Machine-learning estimates, not calculations

| Formula | Functional | Remark | Work of separation [J/m²] |
|---|---|---|---|
| V-terminated V$_{3}$Si (111) with a Pb (111) overlayer | ML-estimated r2SCAN+rVV10 | this method has passed no lab check, and failed one on pairs that react | 2.35 |
| film of CrB-type TaB (001) on monoclinic Cu$_{2}$SnS$_{3}$ (010) | ML-estimated r2SCAN+rVV10 | this method failed a lab check: work of separation | 2.7 |
| film of tetragonal RbAlF$_{4}$ (001) on matlockite-type BaHBr (001) | ML-estimated r2SCAN+rVV10 | - | 0.08 |
| P2/c GdTaO4(11-1) on Pnnm RuSb2(101) | ML-estimated r2SCAN+rVV10 | - | 0.59 |
| film of hexagonal Re (0001) on hexagonal InN (0001)B | ML-estimated r2SCAN+rVV10 | this method failed a lab check: work of separation | 3.53 |
| BeO (11$\bar{2}$0) with an Ir (001) overlayer | ML-estimated r2SCAN+rVV10 | this method failed a lab check: a work of adhesion's change between two substrates | 1.09 |
| β-Mn-type Mo3Al2C(100) deposited on cubic Tl2PtCl6(100) | ML-estimated r2SCAN+rVV10 | this method failed a lab check: work of separation | 0.96 |
| I4/mmm HfH2(101) on Immm Sr2PdO3(001) | ML-estimated r2SCAN+rVV10 | this method failed a lab check: work of separation | 0.9 |
| Pm-3n Nb3Pt(110) on Pm-3m PrHg(110) | ML-estimated r2SCAN+rVV10 | - | 3.01 |
| film of L12 NbRh$_{3}$ (110) on face-centered cubic Pd (111) | ML-estimated r2SCAN+rVV10 | - | 4.36 |
| film of rhombohedral RbHoO$_{2}$ (0001) on orthorhombic KCuO$_{2}$ (110) | ML-estimated r2SCAN+rVV10 | - | 0.64 |
| P6/mmm SrAg5(11-21) on P4/mbm Nb3B2(100) | ML-estimated r2SCAN+rVV10 | - | 2.45 |
| P4/mbm Nb3B2(100) on Pna21 ZnCl2(010) | ML-estimated r2SCAN+rVV10 | this method failed a lab check: work of separation | 1.93 |
| film of orthorhombic ZrSi (001) on cubic SrTe (100) | ML-estimated r2SCAN+rVV10 | this method failed a lab check: work of separation | 1.02 |
| film of orthorhombic HfSi (001) on orthorhombic SrCaGe (100) | ML-estimated r2SCAN+rVV10 | this method failed a lab check: work of separation | 1.13 |
| film of cubic BAs (110) on monoclinic InTaO$_{4}$ (010) | ML-estimated r2SCAN+rVV10 | - | 1.5 |
| film of tetragonal NiF$_{2}$ (100) on cubic MgSe$_{2}$ (100) | ML-estimated r2SCAN+rVV10 | - | 0.8 |
| film of layered LiNbO$_{2}$ (0001) on orthorhombic BiNbO$_{4}$ (010) | ML-estimated r2SCAN+rVV10 | - | 1.57 |
| film of hexagonal Ti$_{2}$InN (0001) on rhombohedral RbTbSe$_{2}$ (0001) | ML-estimated r2SCAN+rVV10 | this method failed a lab check: work of separation | 0.59 |
| film of cubic TiN (100) on body-centered cubic V (111) | ML-estimated r2SCAN+rVV10 | - | 3.82 |
| film of antifluorite Ir$_{2}$P (110) on tetragonal TiSb$_{2}$ (110) | ML-estimated r2SCAN+rVV10 | - | 2.77 |
| P6/mmm YSi2(10-10) on P21/c Ag2SiS3(001) | ML-estimated r2SCAN+rVV10 | this method failed a lab check: work of separation | 0.64 |
| Fd-3m LaRu2(111) on P-3m1 HfTe2(0001) | ML-estimated r2SCAN+rVV10 | - | 1.41 |
| film of cubic TiRu (111) on hexagonal MoTe$_{2}$ (0001) | ML-estimated r2SCAN+rVV10 | this method failed a lab check: work of separation | 1.66 |
| graphite-structured C (0001) with a La (001) overlayer | ML-estimated r2SCAN+rVV10 | this method failed its lab check | 0.88 |
| Sn-terminated Zr$_{2}$SnC (0001) with a La (111) overlayer | ML-estimated r2SCAN+rVV10 | this method has passed no lab check, and failed one on pairs that react | 2.7 |
| Pm-3m YB6(110) on Cmcm CaAg(001) | ML-estimated r2SCAN+rVV10 | - | 2.73 |
| film of cubic K$_{2}$PdCl$_{6}$ (111) on chalcopyrite MgGeP$_{2}$ (100) | ML-estimated r2SCAN+rVV10 | - | 0.77 |
| Sc$_{2}$Si$_{2}$O$_{7}$ (110) with a V (110) overlayer | ML-estimated r2SCAN+rVV10 | this method failed a lab check: a work of adhesion's change between two substrates | 1.71 |
| film of tetragonal Cu$_{2}$HgGeS$_{4}$ (001) on orthorhombic CaSnO$_{3}$ (010) | ML-estimated r2SCAN+rVV10 | - | 0.9 |
| film of orthorhombic LaFeO$_{3}$ (100) on orthorhombic CaZrO$_{3}$ (100) | ML-estimated r2SCAN+rVV10 | - | 2.98 |
| film of orthorhombic HfSi (210) on rhombohedral Ga$_{2}$O$_{3}$ (01$\bar{1}$2) | ML-estimated r2SCAN+rVV10 | this method failed a lab check: work of separation | 2.09 |